These calculated values have been blurred a little, so none is exact

| compound | space group | case | theory | remark | result |
|---|---|---|---|---|---|
| zinc blende boron nitride | - | P diffusing interstitially, singly negative | approximate r²SCAN | The r2SCAN search in the smaller supercell gave a path whose top lies 0.3 eV above this path's highest saddle in that same cell | migration barrier in all three dimensions 4.97 eV |
| hexagonal lanthanum oxide | - | Ag diffusing interstitially, singly positive | approximate r²SCAN | - | migration energy in the (0 0 1) plane 0.95 eV |
| GaAs | F-43m | W migration by the interstitial mechanism, zinc-blende, charge 0 | approximate r²SCAN | At the highest saddle the closed shell isn't the lowest electronic state; If the spin changes on the way, to 2 unpaired electrons, the barrier in r2SCAN in the smaller cell could be as low as 1.54 eV | migration barrier in all three dimensions 1.87 eV |
| ZnO | P63mc | S migration by the interstitial mechanism, wurtzite, charge 0 | approximate r²SCAN | - | migration barrier in all three dimensions 0.96 eV |